{"formula": "tetragonal La2NiPt4Se3 (lanthanum nickel platinum selenide)", "sg": "P-4m2, tetragonal", "xc": "ML-r²SCAN", "remark": "probably metallic, and in good metals electrons carry most of the heat", "minimum lattice thermal conductivity [W/m·K]": 0.556}
{"formula": "triclinic YNp3O9 (yttrium neptunium oxide)", "sg": "P1, triclinic", "xc": "ML-r²SCAN", "minimum lattice thermal conductivity [W/m·K]": 0.98}
{"formula": "orthorhombic SrNiPtO4 (strontium nickel platinum oxide)", "sg": "Imma, orthorhombic", "xc": "ML-r2SCAN+U", "minimum lattice thermal conductivity [W/m·K]": 0.87}
{"formula": "BaSr19Sc12Ta3Ag3", "sg": "R3m", "xc": "ML-r²SCAN", "remark": "probably metallic, and in good metals electrons carry most of the heat", "minimum lattice thermal conductivity [W/m·K]": 0.327}
{"formula": "trigonal intermetallic Y5NiZn4", "sg": "P31m, trigonal", "xc": "ML-r²SCAN", "remark": "probably metallic, and in good metals electrons carry most of the heat", "minimum lattice thermal conductivity [W/m·K]": 0.650}
{"formula": "Y2RuGaC", "sg": "P4/mmm", "xc": "ML-r²SCAN", "remark": "probably metallic, and in good metals electrons carry most of the heat", "minimum lattice thermal conductivity [W/m·K]": 0.92}
{"formula": "hexagonal intermetallic Ga4Cu5Sn", "sg": "P-6m2, hexagonal", "xc": "ML-r²SCAN", "remark": "probably metallic, and in good metals electrons carry most of the heat", "minimum lattice thermal conductivity [W/m·K]": 0.804}
{"formula": "rhombohedral intermetallic Mg4NbRh4Ga", "sg": "R-3m, rhombohedral", "xc": "ML-r²SCAN", "remark": "probably metallic, and in good metals electrons carry most of the heat", "minimum lattice thermal conductivity [W/m·K]": 0.96}
{"formula": "rhombohedral VMnCo4Ge2 (vanadium manganese cobalt germanide)", "sg": "R-3m, rhombohedral", "xc": "ML-r²SCAN", "remark": "probably metallic, and in good metals electrons carry most of the heat", "minimum lattice thermal conductivity [W/m·K]": 1.41}
{"formula": "monoclinic intermetallic Ba2AgGa2", "sg": "C2/m, monoclinic", "xc": "ML-r²SCAN", "remark": "probably metallic, and in good metals electrons carry most of the heat", "minimum lattice thermal conductivity [W/m·K]": 0.333}
{"formula": "hexagonal ORhV4", "sg": "P-6m2, hexagonal", "xc": "ML-r²SCAN", "remark": "probably metallic, and in good metals electrons carry most of the heat", "minimum lattice thermal conductivity [W/m·K]": 1.50}
{"formula": "orthorhombic intermetallic HfNi3Sn2", "sg": "Cmmm, orthorhombic", "xc": "ML-r²SCAN", "remark": "probably metallic, and in good metals electrons carry most of the heat", "minimum lattice thermal conductivity [W/m·K]": 0.778}
{"formula": "rhombohedral Mg2O16S3V4Zn", "sg": "R3m, rhombohedral", "xc": "ML-r2SCAN+U", "minimum lattice thermal conductivity [W/m·K]": 1.47}
{"formula": "monoclinic intermetallic Ca2Zr3Cu2", "sg": "C2/m, monoclinic", "xc": "ML-r²SCAN", "remark": "probably metallic, and in good metals electrons carry most of the heat", "minimum lattice thermal conductivity [W/m·K]": 0.610}
{"formula": "monoclinic intermetallic Rh3Ir2Pt4", "sg": "C2/m, monoclinic", "xc": "ML-r²SCAN", "remark": "probably metallic, and in good metals electrons carry most of the heat", "minimum lattice thermal conductivity [W/m·K]": 0.97}
{"formula": "hexagonal ordered Mg2Al0.5Ga0.5Cr3S8", "sg": "P-6m2, hexagonal", "xc": "ML-r²SCAN", "minimum lattice thermal conductivity [W/m·K]": 1.06}
{"formula": "orthorhombic gallium orthoniobate", "sg": "Pna21, orthorhombic", "xc": "ML-r²SCAN", "minimum lattice thermal conductivity [W/m·K]": 1.63}
{"formula": "trigonal intermetallic Mn2Mg3Cu4", "sg": "P-3m1, trigonal", "xc": "ML-r²SCAN", "remark": "probably metallic, and in good metals electrons carry most of the heat", "minimum lattice thermal conductivity [W/m·K]": 0.97}
{"formula": "triclinic AgCoF6Ge", "sg": "P1, triclinic", "xc": "ML-r2SCAN+U", "minimum lattice thermal conductivity [W/m·K]": 0.658}
{"formula": "Y4SbPSe2", "sg": "P2/m", "xc": "ML-r2SCAN+rVV10", "remark": "probably metallic, and in good metals electrons carry most of the heat", "minimum lattice thermal conductivity [W/m·K]": 0.725}
{"formula": "MoMn2B4", "sg": "Immm", "xc": "ML-r²SCAN", "remark": "probably metallic, and in good metals electrons carry most of the heat", "minimum lattice thermal conductivity [W/m·K]": 2.62}
{"formula": "Ca4Cd4SiGe7P16", "sg": "P1", "xc": "ML-r²SCAN", "minimum lattice thermal conductivity [W/m·K]": 0.726}
{"formula": "La2Cu2Si3Pt15Rh3", "sg": "Cmcm", "xc": "ML-r²SCAN", "remark": "probably metallic, and in good metals electrons carry most of the heat", "minimum lattice thermal conductivity [W/m·K]": 0.753}
{"formula": "HgMnIO6", "sg": "C2", "xc": "ML-r2SCAN+U", "minimum lattice thermal conductivity [W/m·K]": 0.88}
{"formula": "rhombohedral Al2Hf2LuNi6Zr3", "sg": "R-3m, rhombohedral", "xc": "ML-r²SCAN", "remark": "probably metallic, and in good metals electrons carry most of the heat", "minimum lattice thermal conductivity [W/m·K]": 0.92}
{"formula": "orthorhombic AsCo2NSr", "sg": "Cmcm, orthorhombic", "xc": "ML-r²SCAN", "remark": "probably metallic, and in good metals electrons carry most of the heat", "minimum lattice thermal conductivity [W/m·K]": 1.06}
{"formula": "orthorhombic intermetallic Zr2Pt2Cu", "sg": "Immm, orthorhombic", "xc": "ML-r²SCAN", "remark": "probably metallic, and in good metals electrons carry most of the heat", "minimum lattice thermal conductivity [W/m·K]": 0.702}
{"formula": "cubic intermetallic LuV2Sn20", "sg": "Fd-3m, cubic", "xc": "ML-r²SCAN", "remark": "probably metallic, and in good metals electrons carry most of the heat", "minimum lattice thermal conductivity [W/m·K]": 0.461}
{"formula": "Y4CoGa12", "sg": "Im-3m", "xc": "ML-r²SCAN", "remark": "probably metallic, and in good metals electrons carry most of the heat", "minimum lattice thermal conductivity [W/m·K]": 0.88}
{"formula": "hexagonal intermetallic Au4Cd", "sg": "P63/mcm, hexagonal", "xc": "ML-r²SCAN", "remark": "probably metallic, and in good metals electrons carry most of the heat", "minimum lattice thermal conductivity [W/m·K]": 0.423}
{"formula": "YSmO2Se", "sg": "P21/m", "xc": "ML-r²SCAN", "minimum lattice thermal conductivity [W/m·K]": 0.774}
{"formula": "α-PbO2-type zinc difluoride", "xc": "ML-r²SCAN", "minimum lattice thermal conductivity [W/m·K]": 1.22}